A fitted model's guesses for possibly hypothetical materials:

ML-DFT (r2SCAN) run on GaRhF₆ (R3̄) finished: electron effective mass = 3.0 electron masses
ML-r2SCAN+rVV10 run on (112̄3) magnesium orthoarsenate surface (R3̄m) finished: surface energy = 1.22 J/m²